Machine-learning estimates, not calculations

alpha-quartz SiO2 [P3221], Y on Si's site next to interstitial K
functional: ML-predicted HSE06 hybrid DFT
remark: shallow levels aren't counted
transition level below conduction band (+1/0): 6.44 eV

rutile (TiO2), vacant O site complexed with a Cl substitutional on O (Va(O)–Cl(O))
functional: estimated HSE06 hybrid DFT
binding energy (positive if they attract) (between neutral defects): 0.02 eV

ZnO, La substitutional on Zn complexed with a F substitutional on O (La(Zn)–F(O))
functional: ML-estimated HSE06 hybrid DFT
binding energy (positive if they attract) (Fermi level at the conduction band's bottom): -0.38 eV

Al2O3 [R-3c], Mn migration by the interstitial mechanism, corundum, charge +2
functional: estimated HSE06 hybrid DFT
migration barrier: 3.49 eV

monoclinic HfO2 [P21/c], Na on Hf's site next to interstitial N
functional: ML-predicted HSE06 hybrid DFT
remark: shallow levels aren't counted
transition level above valence band (+2/0): 1.04 eV

GaN, native Ga interstitial complexed with a Sr substitutional on Ga (Ga(i)–Sr(Ga))
functional: ML-predicted HSE06 hybrid DFT
binding energy (positive if they attract) (between neutral defects): 3.54 eV

monoclinic Ga2O3, Ta substitutional on Ga complexed with a Ge substitutional on Ga (Ta(Ga)–Ge(Ga))
functional: surrogate HSE06 hybrid DFT
binding energy (positive if they attract) (between neutral defects): 0.04 eV

Si, H interstitial defect complexed with a Fe interstitial defect (H(i)–Fe(i))
functional: ML-predicted HSE06 hybrid DFT
binding energy (positive if they attract) (between neutral defects): 1.61 eV

GaP, Li interstitial defect complexed with a vacant P site (Li(i)–Va(P))
functional: estimated HSE06 hybrid DFT
binding energy (positive if they attract) (between neutral defects): 2.12 eV

AlN, vacant Al site complexed with a Sn substitutional on Al (Va(Al)–Sn(Al))
functional: ML-estimated HSE06 hybrid DFT
remark: shallow levels aren't counted
transition level above valence band (-1/-2): 2.4 eV

4H-SiC, Cl substitutional on C complexed with a Bi substitutional on Si (Cl(C)–Bi(Si))
functional: ML-predicted HSE06 hybrid DFT
binding energy (positive if they attract) (Bi_Si(+1) + Cl_C(+3) → Bi_Si–Cl_C(+4)): -1.44 eV

ZnGaInO4 [P2/m, #10], Sr substitutional on In complexed with a Ge substitutional on In (Sr(In)–Ge(In)), ordered alloy
functional: ML-HSE06 hybrid DFT
binding energy (positive if they attract) (between neutral defects): 3.06 eV